Machine-learning estimates, not calculations

formula & functional & remark & work of separation [J/m²] \\
\hline
Nb3Sn (100) [Pm-3n]/Zr5Te4 (100) [I4/m] & ML-predicted r2SCAN+rVV10 & - & 2.1 \\
Pd (111) [Fm-3m]/BaAgSb (10-10) [P63/mmc] & ML-predicted r2SCAN+rVV10 & this method failed a lab check: work of separation & 1.9 \\
Ac (111) [Fm-3m]/SiTe2 (0001) [P-3m1] & ML-predicted r2SCAN+rVV10 & - & 1.9 \\
HgIn (01-12) [R-3m]/Pt2Si (100) [I4/mmm] & ML-predicted r2SCAN+rVV10 & - & 2 \\
W (110) [Im-3m]/La2BiO2 (103) [I4/mmm] & ML-predicted r2SCAN+rVV10 & - & 1.9 \\
YB2 (11-20) [P6/mmm]/Ba2Nb5O9 (001) [P4/mmm] & ML-predicted r2SCAN+rVV10 & - & 1.8 \\
Re (0001) [P63/mmc]/MnPt (101) [P4/mmm] & ML-predicted r2SCAN+rVV10 & - & 4.5 \\
PrCd (111) [Pm-3m]/GeO2 (10-10) [P3121] & ML-predicted r2SCAN+rVV10 & this method failed a lab check: work of separation & 3.6 \\